These calculated values have been blurred a little, so none is exact

## ferroelectric orthorhombic HfO2, Zr occupying one Hf site with interstitial O as its nearest neighbour
approximate HSE06 results
remark: the host may rearrange around Zr_Hf–O_i(+2)
location of ε(+2/0) above the valence band edge: 0.95 eV